ML-r2SCAN+rVV10 gives orthorhombic GeAsSe(001) on orthorhombic barium zinc fluoride (010), fit 2 (remark: this method failed a lab check) an ideal work of separation (W_sep) of 0.2 J/m^2.
ML-r2SCAN+rVV10 gives I4/mmm TiGa3(112) on P6/mmm HfB2(10-11) (remark: this method failed a lab check) an ideal work of separation (W_sep) of 3.1 J/m^2.